Machine-learning estimates, not calculations

{"compound": "Fm-3m ZrN(100) on I41/a CaWO4(001)", "method": "ML-r2SCAN+rVV10", "remark": "this method failed a lab check: work of separation", "ideal work of separation (W_sep) [J/m2]": 1.3}
{"compound": "Tl(0001) on Ni2B(101) (CuAl2 structure)", "method": "ML-r2SCAN+rVV10", "remark": "this method has passed no lab check, and failed one on pairs that react", "separation work [J/m2]": 2.1}
{"compound": "orthorhombic Hf3AlN(021)/tetragonal Cu2ZnGeSe4(101) junction", "method": "ML-r2SCAN+rVV10", "remark": "this method failed a lab check: work of separation", "ideal work of separation (W_sep) [J/m2]": 2.9}
{"compound": "hexagonal MoC(11-20)/cubic ThN(100) junction", "method": "ML-r2SCAN+rVV10", "ideal work of separation (W_sep) [J/m2]": 2.7}
{"compound": "hexagonal WC(10-11)/orthorhombic Ta3S2(010) junction", "method": "ML-r2SCAN+rVV10", "ideal work of separation (W_sep) [J/m2]": 1.7}
{"compound": "Pm-3m NbRh3(100) on I4/mmm Gd2BiO2(101)", "method": "ML-r2SCAN+rVV10", "ideal work of separation (W_sep) [J/m2]": 2.4}
{"compound": "I41md NbAs(001) on Fd-3m YNi2(100)", "method": "ML-r2SCAN+rVV10", "ideal work of separation (W_sep) [J/m2]": 3.8}
{"compound": "tetragonal TaRu(111)/tetragonal CoGa3(111) junction", "method": "ML-r2SCAN+rVV10", "ideal work of separation (W_sep) [J/m2]": 4.1}
{"compound": "Fm-3m TiN(100) on P-43m Cu3VS4(100)", "method": "ML-r2SCAN+rVV10", "remark": "this method failed a lab check: work of separation", "ideal work of separation (W_sep) [J/m2]": 1}
{"compound": "cubic PrCd(110)/rhombohedral PdCoO2(0001) junction", "method": "ML-r2SCAN+rVV10", "ideal work of separation (W_sep) [J/m2]": 4.4}
{"compound": "rhombohedral HgIn(01-12)/GaSe(0001) (P-6m2) junction", "method": "ML-r2SCAN+rVV10", "remark": "this method failed a lab check: work of separation", "ideal work of separation (W_sep) [J/m2]": 0.4}
{"compound": "AgMg(110)/Bi2O3(−101) (bismite type) stack", "method": "ML-r2SCAN+rVV10", "remark": "this method failed a lab check: a work of adhesion's change between two substrates", "separation work [J/m2]": 1}
{"compound": "tetragonal Pd4S(001)/hexagonal ThNi2(10-11) junction", "method": "ML-r2SCAN+rVV10", "ideal work of separation (W_sep) [J/m2]": 3.9}
{"compound": "orthorhombic PtSi(011)/cubic Pt(111) junction", "method": "ML-r2SCAN+rVV10", "ideal work of separation (W_sep) [J/m2]": 3.6}
{"compound": "cubic Na(100)/tetragonal CdSnAs2(110) junction", "method": "ML-r2SCAN+rVV10", "remark": "this method failed a lab check: work of separation", "ideal work of separation (W_sep) [J/m2]": 1.2}
{"compound": "trigonal Si3N4(10-10)/orthorhombic NaMgF3(001) junction", "method": "ML-r2SCAN+rVV10", "ideal work of separation (W_sep) [J/m2]": 2.3}
{"compound": "Fm-3m Co2MnAl(100) on Fm-3m LiF(100)", "method": "ML-r2SCAN+rVV10", "remark": "this method failed a lab check: work of separation", "ideal work of separation (W_sep) [J/m2]": 0.7}
{"compound": "Pm-3m YZn(110) on P63/mmc Ti3Al(10-10)", "method": "ML-r2SCAN+rVV10", "ideal work of separation (W_sep) [J/m2]": 3}
{"compound": "hexagonal Ti3Al(10-10)/hexagonal Ti2AlN(10-10) junction", "method": "ML-r2SCAN+rVV10", "ideal work of separation (W_sep) [J/m2]": 3}
{"compound": "Y(0001)/TiSi2(010) (C54 structure) stack", "method": "ML-r2SCAN+rVV10", "remark": "this method has passed no lab check, and failed one on pairs that react", "separation work [J/m2]": 3}
{"compound": "cubic NaF(100)/tetragonal LaOCl(001) junction", "method": "ML-r2SCAN+rVV10", "ideal work of separation (W_sep) [J/m2]": 0.2}
{"compound": "P6/mmm YSi2(10-10) on Pmn21 Cu2CdSiS4(010)", "method": "ML-r2SCAN+rVV10", "remark": "this method failed a lab check: work of separation", "ideal work of separation (W_sep) [J/m2]": 0.7}
{"compound": "tetragonal CoPt(101)/cubic LaRh2(111) junction", "method": "ML-r2SCAN+rVV10", "ideal work of separation (W_sep) [J/m2]": 3.2}
{"compound": "cubic TaIr3(100)/monoclinic Ni3Sn4(001) junction", "method": "ML-r2SCAN+rVV10", "ideal work of separation (W_sep) [J/m2]": 3.9}
{"compound": "tetragonal ZrSiS(001)/hexagonal NbSe2(0001) junction", "method": "ML-r2SCAN+rVV10", "ideal work of separation (W_sep) [J/m2]": 0.3}
{"compound": "TiN(001)/GaN(11−20) (wurtzite type) stack", "method": "ML-r2SCAN+rVV10", "remark": "this method failed its lab check", "separation work [J/m2]": 1.2}
{"compound": "orthorhombic Pd2B(101)/hexagonal Hf5Al3N(10-10) junction", "method": "ML-r2SCAN+rVV10", "ideal work of separation (W_sep) [J/m2]": 3.9}
{"compound": "rhombohedral Y2C(0001)/tetragonal Ca4P2O(110) junction", "method": "ML-r2SCAN+rVV10", "remark": "this method failed a lab check: work of separation", "ideal work of separation (W_sep) [J/m2]": 0.6}
{"compound": "Al3Sc(111)/MoC(10−11) (tungsten carbide type) stack", "method": "ML-r2SCAN+rVV10", "remark": "this method has passed no lab check, and failed one on pairs that react", "separation work [J/m2]": 3.3}
{"compound": "tetragonal AgInSe2(110)/orthorhombic CrSBr(001) junction", "method": "ML-r2SCAN+rVV10", "ideal work of separation (W_sep) [J/m2]": 0.2}
{"compound": "Pnma PtGe(001) on I-4 BAsO4(100)", "method": "ML-r2SCAN+rVV10", "remark": "this method failed a lab check: work of separation", "ideal work of separation (W_sep) [J/m2]": 0.5}
{"compound": "tetragonal In(110)/orthorhombic TaNi3(100) junction", "method": "ML-r2SCAN+rVV10", "ideal work of separation (W_sep) [J/m2]": 2.7}